Surrogate-model predictions

compound & space group & system & theory & result \\
\hline
wurtzite GaN & P63mc & Cl on N's site next to F on N's site & surrogate HSE06 hybrid DFT & binding energy E_b (neutral pair from neutral constituents, > 0 is attractive) 0.82 eV \\
ZnO & - & defect pair of a lithium-for-zinc substitution and an interstitial manganese atom & estimated HSE06 hybrid DFT & binding energy E_b (n-type limit, E_F = E_c, > 0 is attractive) 0.75 eV \\
4H-SiC & P63mc & Bi on C's site next to Pd on C's site & surrogate HSE06 hybrid DFT & binding energy E_b ((Bi_{C}–Pd_{C})^{-} formed from Bi_{C}^{0} + Pd_{C}^{-}, > 0 is attractive) 1.19 eV \\
zinc-blende GaP & F-43m & O on P's site next to interstitial Fe & estimated HSE06 hybrid DFT & binding energy E_b (n-type limit, E_F = E_c, > 0 is attractive) 0.74 eV \\
monoclinic HfO2 & - & defect pair of a fluorine-for-oxygen substitution and a potassium-for-hafnium substitution & surrogate HSE06 hybrid DFT & binding energy E_b ((F_{O}–K_{Hf})^{2-} formed from F_{O}^{+} + K_{Hf}^{3-}, > 0 is attractive) 1.47 eV \\
beta-Ga2O3 & C2/m & As on O's site next to S on O's site & ML-HSE06 hybrid DFT & binding energy E_b (n-type limit, E_F = E_c, > 0 is attractive) 0.17 eV \\
α-SnO & - & defect pair of an yttrium-for-tin substitution and an interstitial manganese atom & ML-predicted HSE06 hybrid DFT & binding energy E_b (E_F = E_v + E_g/2, > 0 is attractive) -0.18 eV \\
hexagonal La2O3 & - & defect pair of a fluorine-for-oxygen substitution and a tantalum-for-lanthanum substitution & ML-HSE06 hybrid DFT & binding energy E_b (n-type limit, E_F = E_c, > 0 is attractive) 0.45 eV \\